Estimates, from a fitted model

Columns: ML-estimated Debye temperature [K]; ML-estimated volume modulus [GPa]; ML-estimated thermal conductivity [W/(m K)]
Li₂PrSn₅PdSb = 213 61 12.2
CrIO = 240 30.2 5.8
CeAsRh₃ = 257 150 2.30
CrH8Cu2C6N4O6 = 311 20.2 2.11
P6/mcc Cd₃Al₂Si₆O₁₈ = 558 145 3.68
CaGaPd = 251 74 34.4
La₀.₈₅Eu₀.₁₅FeAsO₀.₈₅ = 298 86 2.82
Zr0.92Sn0.08S2 = 270 38.7 5.5
NiSn₆Ru = 245 91 13.0
SrN₀.₉₄Ga₀.₀₆Ge = 321 67 5.8
YGa₂Te₃ = 193 31.2 1.80
Al13La = 439 77 43.8
KMgSbH₂O₅ = 450 66 2.30
Pb0.9Sn0.16Se0.84Te0.1 = 177 49.0 0.82
CsCd₂As₂ = 184 30.2 1.12
La₂.₁Nd₀.₉Sn₇Pt₁.₈₉ = 218 83 12.2